Estimated by a model fitted to DFT

ML-estimated HSE06 gives substitutional Al on the Hf sublattice next to Hf substituting for O in monoclinic HfO2 a E_B (neutral) of 5.2 eV. estimated HSE06 gives substitutional gold on the carbon sublattice paired with a C_i interstitial in 4H-SiC (remark: shallow levels aren't counted) a location of ε(+3/+2) above the valence band edge of 0.09 eV. ML-HSE06 gives the Se_Si-H_i pair in silicon a pair binding energy for a Fermi level at the conduction band's bottom of 1.18 eV. ML-estimated HSE06 predicts that the nearest-neighbour pair of a single Zn atom replacing Zr and the Ge_Zr substitutional defect in monoclinic ZrO2 has an association energy for Ge_Zr(+1) + Zn_Zr(+1) → Ge_Zr–Zn_Zr(+2) of 0.39 eV.